Throughout this document, values are a machine-learned model's estimates of what the named functional would produce, not calculations or measurements. Some random noise has been added.

Note that the ML-estimated HSE06 association energy (energy released on pairing, with all species neutral) for a complex of the La_Si substitutional defect and substitutional Mn on the Ge site at nearest-neighbour separation in SiGe (F-43m) is 1.5 eV.
Note on an adsorbed S atom and Zn at a site normally held by W on neighbouring sites in monolayer WS2 (remark: all defects neutral): pair binding energy with ML-estimated HSE06 is 0.9 eV.
For reference, the ML-estimated r2SCAN segregation energy (final minus initial energy as the dopant leaves the semiconductor interior for the best interface site) for the Mn interstitial at the Ge(001) face beneath a layer of TaMoN (remark: an idealized interface) is -3.40 eV.
In this work, the interfacial dopant segregation energy for the P-on-Si substitution at an interface site in the amorphous Tm0.7Al0.3O0.91N0.39/SiGe3(001) stack (remark: an idealized interface; a learned potential made the glass) at the ML-estimated r2SCAN level is -0.9 eV.
The ML-estimated HSE06 data give the pair stabilization energy (energy saved by combining two neutral defects into a neutral complex) for one Sc atom in place of a host Ge atom and a vacancy on the Ge sublattice in adjacent positions in the SiGe (F-43m) lattice as about 3.2 eV.
